ML-r²SCAN predicts that Ca2MgRh3 in P63/mmc, #194 has a bulk modulus of 97 GPa.
ML-HSE predicts that Li6CuB4O10 in P1 has an electronic permittivity of 2.58.
ML-r2SCAN with HSE06 band edges gives the interface between ZrPd3 and SiGe (110) (remark: this method failed a lab check) an electron barrier of 0.67 eV.
ML-r2SCAN+rVV10 gives LaHfSbO6 in P21/c, #14 a mean electron mass of 0.77 electron masses.
ML-r²SCAN predicts that Sr9CdO10 in Cmmm, #65 has an energy of formation of -2.79 eV per atom.
ML-r2SCAN+U predicts that LuScCr2O6 in P1, #1 has an energy of formation of -3.14 eV per atom.
ML-r2SCAN+rVV10 predicts that Al (100) on top of RbCl (110) (remark: this method failed a lab check) has a work of separation of 0.28 J/m².
ML-r²SCAN predicts that Al12Zn3Ga4Ag12 in C2/m has a plasma frequency of 5.35 eV.
ML-RPBE gives the (110) surface of MgNiAl2 in Pnma an adsorption energy of N by RPBE of -0.85 eV.
ML-r²SCAN gives V4Si2CN in P-3m1 a bulk modulus of 218 GPa.
ML-r²SCAN gives BMo2N3 in P3121 a shear modulus of 237 GPa.
ML-r²SCAN gives a neutral vacancy on the fluorine sublattice in CsKMg2F6 in Cmcm, #63 (F-rich growth conditions) a defect formation energy of 6.92 eV.
ML-r²SCAN predicts that La3Ga7Co8Ge14C4 in P3m1 has an estimated band gap of 0.00 eV.
ML-r²SCAN gives the interface between Lu3Si5 and CdTe (001) an interface energy of 0.09 J/m².
ML-r2SCAN+U and HSE06 gives NaAg5In2Ge2O10 in P-421m, #113 a static permittivity of 9.5.
ML-HSE06+SOC predicts that the junction between AlSb0.3125As0.6875 and In0.375Al0.625As0.5P0.5, coherently strained to (001)-oriented GaAs (remark: this method failed a lab check) has an electron barrier from the first layer into the second of 0.10 eV.
ML-r²SCAN predicts that the Ir(Zr) alloy at 600 K has a free energy of segregation to grain boundaries of -0.77 eV.
ML-HSE predicts that Cl on S's site in CdS in P63mc (remark: further charges may be stable) has a transition level above valence band (+1/0) of 2.20 eV.
ML-r²SCAN gives Ti2Nb3Mo4 in P-3m1, #164 a shear modulus of 45.9 GPa.
ML-r2SCAN+rVV10 predicts that amorphous Ag15S85 (remark: a learned potential made the glass) has a Young's modulus of 19.0 GPa.
ML-r2SCAN+rVV10 predicts that P63/mmc NbSe2(0001) on P63/mmc MoSe2(0001) (remark: this method failed a lab check) has a work of separation of 0.36 J/m².
an ML model of a dielectric-dependent hybrid+SOC predicts that the junction between Y0.5La0.5ScO3 and LaY0.75Ga0.25O3, coherently strained to (001)-oriented Ca0.5Pb0.5Zr0.5Hf0.5O3 (remark: this method failed a lab check) has an electron barrier from the first layer into the second of 0.14 eV.
ML-r2SCAN with HSE06 band edges gives a silicon-on-silver antisite defect in BaAg2SiS4 in P3121, #152 (remark: further charges may be stable) a transition level above valence band (0/-1) of 2.19 eV.
ML-r2SCAN+rVV10 predicts that amorphous Ga13Si87 (remark: a learned potential made the glass) has a formation energy of 0.19 eV/atom.
ML-r²SCAN gives NbPO5 in I-4 a bulk modulus of 101 GPa.
ML-r²SCAN gives Sr2La25Mg12Mn3 in P-3, #147 a bulk modulus of 27.2 GPa.
an ML model of a dielectric-dependent hybrid+SOC predicts that YInO3/PbHfO3 on BaSnO3(001) (remark: this method failed a lab check) has an electron barrier from the first layer into the second of -0.54 eV.
ML-r²SCAN gives Ca2Mg5ZnInMo3Ir4 in I-4m2, #119 a shear modulus of 44.2 GPa.
ML-r²SCAN gives a (10-10) slab of Mg3Ta5W6N18 in P63/mmc, #194 a work function of 4.52 eV.
ML-HSE06+SOC gives the junction between In0.75Al0.125Ga0.125P and In0.625Al0.125Ga0.25P, coherently strained to (110)-oriented AlAs (remark: this method failed a lab check) an electron barrier from the first layer into the second of 0.07 eV.
ML-r2SCAN+rVV10 gives a (11-26) slab of Ti4MnV2Cr2Te14 in R3, #146 a surface energy of 0.61 J/m².
ML-r²SCAN predicts that TmMn3FeC3 in R-3m, #166 has an energy of formation of -0.15 eV per atom.